Surrogate-model predictions

α-quartz GeO2, Pt_i migration, 1+ charge state by ML-estimated r2SCAN meta-GGA → migration barrier 0.65 eV
monoclinic HfO2 (P21/c), In on Hf's site next to La on Hf's site by estimated HSE06 hybrid DFT → binding energy (positive if they attract) (between neutral defects) 1.25 eV
2H-WS2, nearest-neighbor H_i–In_W pair by ML-estimated HSE06 hybrid DFT → binding energy (positive if they attract) (In_W(-1) + H_i(+1) → In_W–H_i(0)) 0.83 eV
hexagonal La2O3 (P-3m1), Ge on La's site next to P on O's site by surrogate HSE06 hybrid DFT (remark: shallow levels aren't counted) → transition level above valence band (-2/-4) 4.69 eV
2H-WSe2 (No. 194), nearest-neighbor Zn_W–Zn_W pair by estimated HSE06 hybrid DFT (remark: shallow levels aren't counted) → transition level below conduction band (0/-1) 0.98 eV
θ-Al2O3, nearest-neighbor W_Al–W_Al pair by ML-HSE06 hybrid DFT (remark: shallow levels aren't counted) → transition level above valence band (+1/0) 4.36 eV
HfZrO4 (Pc), P on Hf's site next to Ti on Hf's site, an ordered alloy by surrogate HSE06 hybrid DFT → binding energy (positive if they attract) (between neutral defects) 1.16 eV
α-quartz SiO2, V_O-mediated As_O diffusion, 1- charge state by ML-predicted HSE06 hybrid DFT → migration barrier 4.84 eV
rutile (TiO2), nearest-neighbor In_Ti–Be_Ti pair by surrogate HSE06 hybrid DFT (remark: shallow levels aren't counted) → transition level above valence band (+1/0) 0.43 eV
3C-SiC, nearest-neighbor F_i–Ge_Si pair by surrogate HSE06 hybrid DFT (remark: shallow levels aren't counted) → transition level above valence band (+1/-1) 0.78 eV
beta-Si3N4, nearest-neighbor Hf_Si–Be_Si pair by estimated HSE06 hybrid DFT (remark: shallow levels aren't counted) → transition level below conduction band (-1/-2) 4.24 eV
ZnO, nearest-neighbor Fe_i–Cu_Zn pair by ML-estimated HSE06 hybrid DFT (remark: shallow levels aren't counted) → transition level below conduction band (+1/0) 0.39 eV
monoclinic ZrO2, nearest-neighbor Ti_Zr–P_O pair by ML-predicted HSE06 hybrid DFT → binding energy (positive if they attract) (P_O(-1) + Ti_Zr(-1) → P_O–Ti_Zr(-2)) 0.15 eV
GaN, nearest-neighbor Ti_Ga–C_Ga pair by ML-estimated HSE06 hybrid DFT → binding energy (positive if they attract) (Fermi level at mid-gap) 0 eV
bixbyite Sc2O3, V_Sc-mediated Fe_Sc diffusion, 1- charge state by ML-estimated r2SCAN meta-GGA → migration barrier 2.69 eV
zinc-blende BN, Cr_i migration, neutral charge state by ML-r2SCAN meta-GGA → migration barrier 2.08 eV
bixbyite In2O3 (Ia-3), Fe on In's site next to interstitial C by surrogate HSE06 hybrid DFT (remark: shallow levels aren't counted) → transition level below conduction band (+4/+3) 2.04 eV
diamond cubic Si (Fd-3m), Ag on Si's site next to interstitial vanadium (V, which isn't a vacancy) by surrogate HSE06 hybrid DFT → binding energy (positive if they attract) (Ag_Si(-1) + vanadium_i(+1) → Ag_Si–vanadium_i(0)) 1.85 eV
cuprite Cu2O, nearest-neighbor La_Cu–Ge_Cu pair by estimated HSE06 hybrid DFT → binding energy (positive if they attract) (Ge_Cu(+1) + La_Cu(0) → Ge_Cu–La_Cu(+1)) 0.73 eV
Ni, V_Ni-mediated N_Ni diffusion by ML-r2SCAN meta-GGA → migration barrier 1.17 eV
zinc-blende CdTe (F-43m), In on Cd's site next to Mn on Cd's site by ML-HSE06 hybrid DFT → binding energy (positive if they attract) (In_Cd(+1) + Mn_Cd(0) → In_Cd–Mn_Cd(+1)) 0.12 eV
cubic Y2O3 (No. 206), nearest-neighbor V_O–Sn_Y pair by estimated HSE06 hybrid DFT → binding energy (positive if they attract) (Sn_Y(+1) + v_O(0) → Sn_Y–v_O(+1)) 1.46 eV
BeO (P63mc), Ta migration by the vacancy mechanism, wurtzite, on Be's site, paired with a vacancy of Be, charge +1 by ML-r2SCAN meta-GGA → migration barrier 3.22 eV
MgO, nearest-neighbor Fe_i–Li_Mg pair by surrogate HSE06 hybrid DFT (remark: shallow levels aren't counted) → transition level above valence band (0/-1) 5.44 eV